# ML estimates for materials that may not exist (not calculations)

ML-r2SCAN+rVV10 run on BaCa2Sn3Te6 (C2/m) finished: elastic anisotropy index Aᵁ = 1.61
ML-r²SCAN run on SrYMg2Rh (P4/mmm) finished: elastic anisotropy index Aᵁ = 1.48
ML-r²SCAN run on Y4Pb2Sb (I-42d) finished: elastic anisotropy index Aᵁ = 0.246
ML-r2SCAN+rVV10 run on MnPbSe4 (C2/m) finished: elastic anisotropy index Aᵁ = 4.1
ML-r²SCAN run on NbPO4 (P-1) finished: elastic anisotropy index Aᵁ = 2.36
ML-r²SCAN run on WPd3Ge2 (P4/mmm) finished: elastic anisotropy index Aᵁ = 1.04
ML-r²SCAN run on ReAl4 (Cm) finished: elastic anisotropy index Aᵁ = 0.266
ML-r²SCAN run on Ti16Ga3Co2Pd12Rh3 (Immm) finished: elastic anisotropy index Aᵁ = 0.87
ML-r²SCAN run on YCuZn4 (P4mm) finished: elastic anisotropy index Aᵁ = 1.90
ML-r²SCAN run on Ti8C3O4 (I-4m2) finished: elastic anisotropy index Aᵁ = 0.170
ML-r²SCAN run on La4Co3Mo5 (C2/m) finished: elastic anisotropy index Aᵁ = 1.22
ML-r2SCAN+rVV10 run on RaSrS2 (P4/nmm) finished: elastic anisotropy index Aᵁ = 0.83
ML-r²SCAN run on Ti4V9Ni3Rh8 (Pmmm) finished: elastic anisotropy index Aᵁ = 0.31
ML-r²SCAN run on SrCu9Sn4 (I4/mcm) finished: elastic anisotropy index Aᵁ = 0.101
ML-r²SCAN run on Pt3WAl2N2 (P3m1) finished: elastic anisotropy index Aᵁ = 0.70
ML-r²SCAN run on Mn2Nb2CS5 (P1) finished: elastic anisotropy index Aᵁ = 1.52
ML-r²SCAN run on La2Ir3Zn (P-6m2) finished: elastic anisotropy index Aᵁ = 0.89
ML-r²SCAN run on ScSbIrPt (P4mm) finished: elastic anisotropy index Aᵁ = 1.10
ML-r2SCAN+rVV10 run on (ClO2)TaF6 (P2/c) finished: elastic anisotropy index Aᵁ = 1.97
ML-r2SCAN+rVV10 run on CsLiI2 (P4/nmm) finished: elastic anisotropy index Aᵁ = 0.99
ML-r²SCAN run on CaPd(BS3)2 (R-3) finished: elastic anisotropy index Aᵁ = 2.31
ML-r²SCAN run on Ge3SbPd6Pt3Au2 (C2/m) finished: elastic anisotropy index Aᵁ = 1.83
ML-r²SCAN run on Ba2AgAu2 (Immm) finished: elastic anisotropy index Aᵁ = 0.48
ML-r²SCAN run on Ti5MoC6 (C2/m) finished: elastic anisotropy index Aᵁ = 0.0211
ML-r²SCAN run on ScMo2 (I-43d) finished: elastic anisotropy index Aᵁ = 0.198
ML-r²SCAN run on Sr10Mg3Zn5Ni2 (R3m) finished: elastic anisotropy index Aᵁ = 0.41
ML-r2SCAN+rVV10 run on CdBiAs (P3m1) finished: elastic anisotropy index Aᵁ = 2.05
ML-r2SCAN+U run on Lu2Mo4O15 (P-1) finished: elastic anisotropy index Aᵁ = 0.83
ML-r²SCAN run on HoTiPt6 (P4/mmm) finished: elastic anisotropy index Aᵁ = 0.278
ML-r²SCAN run on URuSb2 (P4/nmm) finished: elastic anisotropy index Aᵁ = 0.232
ML-r²SCAN run on Nb2SnZn (Pmmm) finished: elastic anisotropy index Aᵁ = 1.83
ML-r²SCAN run on S8Na3Tl13 (R-3m) finished: elastic anisotropy index Aᵁ = 0.46